Machine-learning estimates, not calculations

compound & system & functional & binding energy (positive if they attract) (H_i(-1) + Na_i(+1) → H_i–Na_i(0)) [eV] \\
\hline
hexagonal GaN & pair made of an interstitial sodium atom and an interstitial hydrogen atom (Na_i–H_i) & ML-hybrid DFT (HSE06) & 0.92 \\